Rh(001) on B-ended YB2(0001) (aluminium diboride structure) by ML-r2SCAN+rVV10 (remark: this method failed a lab check) -> interfacial work of separation 5.90 J m⁻²
Os (0001) on α-MoB-type WB (112) by ML-r2SCAN+rVV10 (remark: this method failed a lab check) -> interfacial work of separation 5.07 J m⁻²
Ag(111) on V-ended SrVO3(001) (cubic perovskite structure) by ML-r2SCAN+rVV10 (remark: this method failed a lab check) -> interfacial work of separation 0.93 J m⁻²
Pd (111) on Pd-terminated delafossite-type PdCoO2 (0001) by ML-r2SCAN+rVV10 (remark: this method failed a lab check) -> interfacial work of separation 4.18 J m⁻²
Rh (111) on orthorhombic perovskite-type CaSnO3 (001) by ML-r2SCAN+rVV10 (remark: this method failed a lab check) -> interfacial work of separation 1.93 J m⁻²
Pb (001) on wolframite-type MgWO4 (010) by ML-r2SCAN+rVV10 (remark: this method failed a lab check) -> interfacial work of separation 0.34 J m⁻²
Ba (110) on TiO2 (110) (rutile type) by ML-r2SCAN+rVV10 (remark: this method failed a lab check) -> interfacial work of separation 2.39 J m⁻²
In (101) on rhombohedral trifluoride-type AlF3 (01−12) by ML-r2SCAN+rVV10 (remark: this method failed a lab check) -> interfacial work of separation 0.26 J m⁻²
La(001) on TiO2-ended SrTiO3(001) (cubic perovskite structure) by ML-r2SCAN+rVV10 (remark: this method failed a lab check) -> interfacial work of separation 2.73 J m⁻²
Mo (110) on aluminium diboride-type ScB2 (10−11) by ML-r2SCAN+rVV10 (remark: this method failed a lab check) -> interfacial work of separation 4.03 J m⁻²
Au(001) on TiSi(001) (FeB structure) by ML-r2SCAN+rVV10 (remark: this method failed a lab check) -> interfacial work of separation 2.81 J m⁻²
Rh (111) on B-type pentoxide-type Ta2O5 (100) by ML-r2SCAN+rVV10 (remark: this method failed a lab check) -> interfacial work of separation 1.27 J m⁻²
Sc(0001) on B-ended Mo2B(001) (CuAl2 structure) by ML-r2SCAN+rVV10 (remark: this method failed a lab check) -> interfacial work of separation 4.21 J m⁻²
Co(0001) on KCl(001) (rock salt structure) by ML-r2SCAN+rVV10 (remark: this method failed a lab check) -> interfacial work of separation 0.41 J m⁻²
In (101) on β-YF3-type YF3 (001) by ML-r2SCAN+rVV10 (remark: this method failed a lab check) -> interfacial work of separation 0.44 J m⁻²
Pd (001) on orthorhombic perovskite-type LaInO3 (100) by ML-r2SCAN+rVV10 (remark: this method failed a lab check) -> interfacial work of separation 1.68 J m⁻²
Sn (100) on berlinite-type AlPO4 (10−12) by ML-r2SCAN+rVV10 (remark: this method failed a lab check) -> interfacial work of separation 0.28 J m⁻²
Cu (111) on MnP-type NiSi (011) by ML-r2SCAN+rVV10 (remark: this method failed a lab check) -> interfacial work of separation 3.03 J m⁻²
Mo (110) on FeB-type TiB (101) by ML-r2SCAN+rVV10 (remark: this method failed a lab check) -> interfacial work of separation 4.74 J m⁻²
Be (0001) on ζ-Fe2N-type V2C (110) by ML-r2SCAN+rVV10 (remark: this method failed a lab check) -> interfacial work of separation 3.77 J m⁻²
Cd (0001) on rhombohedral trifluoride-type AlF3 (10−10) by ML-r2SCAN+rVV10 (remark: this method failed a lab check) -> interfacial work of separation 0.19 J m⁻²
W (110) on molybdenum disilicide-type MoSi2 (110) by ML-r2SCAN+rVV10 (remark: this method failed a lab check) -> interfacial work of separation 5.12 J m⁻²
Cr (110) on fluorite-type CoSi2 (111) by ML-r2SCAN+rVV10 (remark: this method failed a lab check) -> interfacial work of separation 4.09 J m⁻²
Rh (111) on Ga-terminated 211 MAX-type Ti2GaC (0001) by ML-r2SCAN+rVV10 (remark: this method failed a lab check) -> interfacial work of separation 4.53 J m⁻²
TiN (001) on orthorhombic perovskite-type LaGaO3 (100) by ML-r2SCAN+rVV10 (remark: this method failed a lab check) -> interfacial work of separation 1.55 J m⁻²
Au (001) on antifluorite-type Na2O (111) by ML-r2SCAN+rVV10 (remark: this method failed a lab check) -> interfacial work of separation 0.69 J m⁻²
Pt (111) on α-MoB-type WB (112) by ML-r2SCAN+rVV10 (remark: this method failed a lab check) -> interfacial work of separation 4.37 J m⁻²
Pb (111) on cubic perovskite-type KTaO3 (110) by ML-r2SCAN+rVV10 (remark: this method failed a lab check) -> interfacial work of separation 0.39 J m⁻²
Ba(110) on NbN(110) (rock salt structure) by ML-r2SCAN+rVV10 (remark: this method failed a lab check) -> interfacial work of separation 2.07 J m⁻²
Sr(111) on TaSi2(11−21) (C40 structure) by ML-r2SCAN+rVV10 (remark: this method failed a lab check) -> interfacial work of separation 1.87 J m⁻²
Ni (001) on rutile-type ZnF2 (110) by ML-r2SCAN+rVV10 (remark: this method failed a lab check) -> interfacial work of separation 1.00 J m⁻²
Re (0001) on orthorhombic perovskite-type LaInO3 (001) by ML-r2SCAN+rVV10 (remark: this method failed a lab check) -> interfacial work of separation 2.23 J m⁻²